Estimates, from a fitted model

For each compound: ML-estimated band-gap energy [electron volts]; ML-estimated shear modulus [GPa]
manganese platinum oxide MnPt3O6, 0.9 66
Te0.95O0.05, 0.41 15.5
HoFe3B4O12, 2.6 64
beryllium barium calcium antimonide BeBaCaSb2, 0.69 25.6
Na0.8Fe1.6S0.05Se1.95, 0.73 13.2
Ba2HgS3, 2.4 21.4
Sr3GeSb1.6Bi0.4Se8, 1.1 18.0
silver copper bismuth iodide Ag0.6175Cu0.0325Bi0.45I2, 1.6 7.1
ZnS0.41O0.59, 2.9 38.9
GeHI, 2.5 7.2
GaH9C3 (P42/n), 5.6 5.5
AgLaSn0.97Ge0.03S4, 2.1 23.5
RbInTe2, 1.9 11.0
rubidium gadolinium telluride RbGdTe2 (P-42_1m, no. 113), 2.2 16.4
NaNi(SeO4)F, 3.8 33.7
BiIBr, 1.5 8.0
SnH5CCl0.6Br2.4N2, 2.7 6.0
gadolinium yttrium sulfide Gd2.92Y1.08S6, 2.1 36.4
cesium copper tin selenide Cs2CuSnSe4, 1.5 9.5
BaAg2Sn0.92Si0.08Se4 (I-42m, no. 121), 1.4 14.2
FeH15N5Cl3, 3.4 11.5
Cs2TeS4, 2.3 7.6
RbTmZnTe3, 1.7 13.7
GaAgGe2Te4O2, 1.3 13.6